Machine-learning estimates, not calculations

ML-predicted hybrid DFT (HSE06) run on zinc-blende GaSb (F-43m), Mg on Ga's site next to Zn on Ga's site finished: E_bind for neutral pair from neutral constituents (> 0 is attractive) = -0.07 eV
surrogate hybrid DFT (HSE06) run on ferroelectric orthorhombic hafnium oxide, O–Nb defect pair (O_i–Nb_Hf) finished: E_bind for (Nb_Hf–O_i) (q = -1) formed from Nb_Hf (q = +1) + O_i (q = -2) (> 0 is attractive) = 0.6 eV
ML-hybrid DFT (HSE06) run on 4H-silicon carbide, Fe–B defect pair (Fe_i–B_Si) (remark: shallow levels aren't counted) finished: charge-state transition level (+1/0) referenced to the VBM = 1.31 eV
surrogate hybrid DFT (HSE06) run on hexagonal lanthanum oxide, F–Cu defect pair (F_i–Cu_i) finished: E_bind for (Cu_i–F_i) (q = +2) formed from Cu_i (q = +2) + F_i (q = 0) (> 0 is attractive) = 0.49 eV
ML-estimated hybrid DFT (HSE06) run on beta-gallium oxide, Na–S defect pair (Na_i–S_O) (remark: shallow levels aren't counted) finished: charge-state transition level (+3/+1) referenced to the VBM = 1.29 eV
ML-predicted hybrid DFT (HSE06) run on α-quartz silica, H–Sc defect pair (H_i–Sc_Si) (remark: shallow levels aren't counted) finished: charge-state transition level (0/-2) referenced to the VBM = 6.35 eV
ML-predicted hybrid DFT (HSE06) run on θ-alumina (C2/m), Se–P defect pair (SeO–PO) finished: E_bind for (P_O–Se_O) (q = +1) formed from P_O (q = +1) + Se_O (q = 0) (> 0 is attractive) = 1.22 eV
surrogate hybrid DFT (HSE06) run on 2H-tungsten disulfide, Cr–Ag defect pair (Cr_i–Ag_W) finished: E_bind for Fermi energy at mid-gap (> 0 is attractive) = 2.31 eV
ML-predicted hybrid DFT (HSE06) run on bixbyite indium oxide (Ia-3), P–N defect pair (PO–NO) finished: E_bind for (N_O–P_O) (q = +4) formed from N_O (q = +1) + P_O (q = +3) (> 0 is attractive) = 3.02 eV
estimated hybrid DFT (HSE06) run on C-type yttrium oxide, Te–Nb defect pair (TeO–NbY) (remark: shallow levels aren't counted) finished: charge-state transition level (-1/-2) referenced to the VBM = 5.41 eV
ML-estimated hybrid DFT (HSE06) run on cubic indium phosphide (F-43m), Zn–Na defect pair (ZnIn–NaIn) finished: E_bind for Fermi energy at the conduction band edge (> 0 is attractive) = -0.55 eV
ML-DFT (r2SCAN) run on BeO (P63mc), Ga migration by the vacancy mechanism, wurtzite, on Be's site, paired with a vacancy of Be, charge -1 finished: migration barrier = 2.03 eV
ML-hybrid DFT (HSE06) run on β-silicon nitride, vacancy–Y defect pair (VN–YSi) finished: E_bind for (Y_Si–V_N) (q = -1) formed from Y_Si (q = -1) + V_N (q = 0) (> 0 is attractive) = 2.24 eV
ML-hybrid DFT (HSE06) run on Cu2O (Pn-3m), Cl on O's site next to Ti on Cu's site finished: E_bind for neutral pair from neutral constituents (> 0 is attractive) = 1.52 eV
ML-predicted hybrid DFT (HSE06) run on hexagonal gallium nitride, C–Mn defect pair (C_i–Mn_Ga) finished: E_bind for Fermi energy at the valence band edge (> 0 is attractive) = -0.46 eV
surrogate hybrid DFT (HSE06) run on hafnium silicate (I41/amd), Ti–Ge defect pair (TiHf–GeHf) (remark: shallow levels aren't counted) finished: charge-state transition level (+1/0) referenced to the VBM = 0.32 eV
ML-predicted hybrid DFT (HSE06) run on LiTaO3 (R3c), Te migration by the interstitial mechanism, rhombohedral, charge -2 finished: migration barrier = 1.33 eV
ML-hybrid DFT (HSE06) run on tetragonal rutile tin dioxide, Li–Y defect pair (Li_i–Y_Sn) finished: E_bind for neutral pair from neutral constituents (> 0 is attractive) = 2.73 eV
surrogate hybrid DFT (HSE06) run on zinc-blende GaP (F-43m), C on P's site next to interstitial Ni (remark: shallow levels aren't counted) finished: charge-state transition level (+1/0) referenced to the VBM = 0.42 eV
surrogate hybrid DFT (HSE06) run on HZO (Pc), vacancy–In defect pair (VHf–InZr), an ordered alloy (remark: shallow levels aren't counted) finished: charge-state transition level (-1/-2) referenced to the VBM = 1.86 eV
ML-predicted hybrid DFT (HSE06) run on cubic gallium arsenide, Zn–Cd defect pair (ZnGa–CdGa) (remark: shallow levels aren't counted) finished: charge-state transition level (-1/-2) referenced to the VBM = 0.27 eV
ML-predicted hybrid DFT (HSE06) run on zinc-blende SiGe (F-43m), S on Si's site next to Sb on Ge's site, an ordered alloy finished: E_bind for neutral pair from neutral constituents (> 0 is attractive) = 0.8 eV
ML-predicted DFT (r2SCAN) run on zinc-blende ZnS (F-43m), Ge hopping between interstitial positions, charge state 0 finished: migration barrier = 0.72 eV
ML-hybrid DFT (HSE06) run on silicon-I, defect pair of the vanadium interstitial and substitutional Sn finished: E_bind for Fermi energy at the conduction band edge (> 0 is attractive) = 0.12 eV
ML-estimated hybrid DFT (HSE06) run on IGZO (P2/m), Na–As defect pair (NaZn–AsO), an ordered alloy finished: E_bind for neutral pair from neutral constituents (> 0 is attractive) = 2.02 eV
ML-estimated hybrid DFT (HSE06) run on m-zirconia, Mn–Ba defect pair (MnZr–BaZr) (remark: shallow levels aren't counted) finished: charge-state transition level (+2/+1) referenced to the VBM = 0.45 eV
ML-estimated hybrid DFT (HSE06) run on ceria (CeO2) (Fm-3m), N–Sn defect pair (N_i–Sn_Ce) (remark: shallow levels aren't counted) finished: charge-state transition level (+2/+1) referenced to the VBM = 1.79 eV
surrogate DFT (r2SCAN) run on rock-salt zirconium nitride (Fm-3m), diffusion of the Mg_Zr-V_Zr complex finished: migration barrier = 3.73 eV
ML-hybrid DFT (HSE06) run on cubic Sc2O3 (Ia-3), As on O's site next to a vacancy of O finished: E_bind for (As_O–V_O) (q = +5) formed from As_O (q = +3) + V_O (q = +2) (> 0 is attractive) = -0.54 eV
ML-predicted hybrid DFT (HSE06) run on sinoite (disilicon dinitride oxide), O–F defect pair (ON–FN) finished: E_bind for (F_N–O_N) (q = -1) formed from F_N (q = 0) + O_N (q = -1) (> 0 is attractive) = 1.53 eV
ML-estimated hybrid DFT (HSE06) run on zinc-blende cadmium telluride, P–Ag defect pair (PTe–AgCd) (remark: shallow levels aren't counted) finished: charge-state transition level (0/-1) referenced to the VBM = 0.58 eV
surrogate hybrid DFT (HSE06) run on α-SnO (P4/nmm), K on Sn's site next to Lu on Sn's site finished: E_bind for Fermi energy at the conduction band edge (> 0 is attractive) = -0.24 eV